compound	space group	case	method	remark	result
Si/a-Be0.8Hf0.2Te1.2 interface	-	-	ML-r2SCAN with hybrid band edges	a learned potential made the glass; this method failed a lab check	electron tunneling barrier 1.38 eV
Hf-terminated SrHfO3(010) covered by Pt3Sn(111)	-	-	ML-r2SCAN+rVV10 with HSE06 band edges	-	barrier height ΦBn 3.18 eV
Mo3S4/Si(110) contact	-	-	ML-r²SCAN	-	interface energy 0.80 J m⁻²
a-Ti0.41Si0.39Y0.2O1.31N0.39	-	-	ML-HSE	a learned potential made the glass	estimated electronic gap counting tail states 3.37 eV
Y2MnC4(010)	#72	-	ML-r²SCAN	-	surface energy σ 1.22 J m⁻²
a-Sr0.9Ti0.1O0.54N0.37	-	-	ML-r2SCAN+rVV10	a learned potential made the glass	density ρ 4.16 g/cm³
HfRuN	#216	-	ML-r2SCAN+rVV10	-	estimated energy band gap 0.00 eV
CaHfSe3(100)	#62	-	ML-r2SCAN+rVV10	-	surface energy σ 0.66 J m⁻²
CoSb on Ge(110)	-	-	ML-r2SCAN with HSE06 band edges	this method failed a lab check	barrier height ΦBn 0.59 eV
rubidium aluminium tungstate (RbAlW2O8)	#164	-	ML-r2SCAN+U	-	hole effective mass mp* 3.23 m_0
Sr3YCrS6	#30	-	ML-r²SCAN	-	bulk modulus K 58 GPa
LaSn5	#51	-	ML-r²SCAN	-	bulk modulus K 53 GPa
Pt3CTe(010)	#65	-	ML-r2SCAN+rVV10	-	surface energy σ 0.29 J m⁻²
body-centered cubic aluminium	-	isolated Sb solute atom	ML-r²SCAN	-	heat of solution ΔH_sol from the pure element 1.37 eV
SrZnGe(0001)	#194	-	ML-r²SCAN	-	workfunction 1.58 eV
orthorhombic Ru2Si(010)/cubic BeS(110) contact	-	-	ML-r2SCAN+rVV10 with HSE06 band edges	this method failed a lab check	barrier height ΦBn 1.65 eV
LiY2CuSe4(011)	#14	-	ML-r2SCAN+rVV10	-	ionisation energy 4.88 eV
β-Al0.75In0.25GaO3–β-(Al0.25Ga0.75)2O3 heterointerface, coherently strained to (010)-oriented β-Al0.25Ga1.75O3	-	-	an ML model of a dielectric-dependent hybrid + spin-orbit coupling	this method failed a lab check	valence band discontinuity ΔEv (positive if higher in β-Al0.75In0.25GaO3) -0.04 eV
amorphous Al57Ca38Si5 oxide	-	-	ML-r²SCAN	a learned potential made the glass	dielectric constant κ (static) 9.7
bilayer CdAlPS4	-	-	ML-r2SCAN+rVV10	this method failed a lab check	interlayer separation energy 0.257 J m⁻²
yttrium molybdate (Y2Mo3O12)	#32	point defect Ta_Mo	ML-HSE	further charges may be stable	charge-state transition level (0/-) referenced to the VBM 1.44 eV
ScZnGe(0001)	#186	-	ML-LDA	-	surface energy σ 1.58 J m⁻²
C10H12O4	#14	-	ML-r2SCAN+rVV10	-	hole effective mass mp* 5.7 m_0
CsBS2	#71	point defect Fe_B	ML-r2SCAN+rVV10 with HSE06 band edges	further charges may be stable	charge-state transition level (0/-) referenced to the VBM 2.23 eV